* NaCd2AgBi2Se6 (P21/m): ML-r2SCAN+rVV10 vibrational Helmholtz energy A_vib at 50 K 17.3 meV atom⁻¹
* NaYb2Cl5 (C2/c): ML-r2SCAN vibrational Helmholtz energy A_vib at 50 K 24.2 meV atom⁻¹
* intermetallic BaCaSn (#62): ML-r2SCAN vibrational Helmholtz energy A_vib at 50 K 17.2 meV atom⁻¹
* GaSCl (Pca21): ML-r2SCAN+rVV10 vibrational Helmholtz energy A_vib at 50 K 38.7 meV atom⁻¹
* Co(VO)2(CrO4)2 (P21/c): ML-r2SCAN+U vibrational Helmholtz energy A_vib at 50 K 77.2 meV atom⁻¹
* Ni(NH3)2Br2 (#12): ML-r2SCAN vibrational Helmholtz energy A_vib at 50 K 191.7 meV atom⁻¹
* manganese copper tin oxide (MnCuSn2O4) (#14): ML-r2SCAN vibrational Helmholtz energy A_vib at 50 K 51.3 meV atom⁻¹
* eta-carbide-type Ti3Zn3O: ML-r2SCAN vibrational Helmholtz energy A_vib at 50 K 42.7 meV atom⁻¹
* BaIr2In9 (P6/mmm): ML-r2SCAN vibrational Helmholtz energy A_vib at 50 K 17.8 meV atom⁻¹
* strontium mercury selenide (SrHgSe2) (#6): ML-r2SCAN vibrational Helmholtz energy A_vib at 50 K 16.9 meV atom⁻¹
* magnesium mercury oxide (MgHgO2) (#115): ML-r2SCAN+rVV10 vibrational Helmholtz energy A_vib at 50 K 56.1 meV atom⁻¹
* manganese(II) aluminate (#227): ML-r2SCAN+U vibrational Helmholtz energy A_vib at 50 K 82.0 meV atom⁻¹